Machine-learning estimates for materials that may not exist (not calculations).

We ran ML-hybrid DFT (HSE06) on N on Se's site in AgScSe2 [P-3m1] (remark: further charges may be stable) and found that its E(+1/0) - E_VBM is 0.01 eV.
We ran ML-r2SCAN+rVV10 on a-Ge₃₇As₁₁Te₃₆Se₁₆ (at.%) (remark: a learned potential made the glass) and found that its Young's modulus E is 24.9 GPa.
We ran ML-DFT (r2SCAN) on amorphous Co55B16Ga29 (remark: a learned potential made the glass; the modulus is about 15% above a fully relaxed glass's) and found that its Young's modulus E is 143 GPa.
When Zr3Ga2 on SiGe(110) is calculated with ML-DFT (r2SCAN), the energy per unit interface area is -0.06 J m⁻².
We ran ML-r2SCAN+U on the (012) surface of Cu2Pd3O8 [P-1] and found that its γ_surf is 1.16 J m⁻².
We ran ML-hybrid DFT (HSE06) on ordered K₀.₅Na₀.₅Cu₃S₂ [Cm, monoclinic] and found that its electronic dielectric constant is 6.29.
When amorphous Ti1O0.44P1.04 on 3C-SiC is calculated with ML-r2SCAN with hybrid band edges (remark: a learned potential made the glass; this method failed a lab check), the CBO (Ti₁O₀.₄₄P₁.₀₄ relative to 3C-SiC) is 0.86 eV.
We ran ML-hybrid DFT (HSE06) on substitutional vanadium on the silver site in AgInTeS [Cc, monoclinic] (remark: further charges may be stable) and found that its E(+1/0) - E_VBM is 1.18 eV.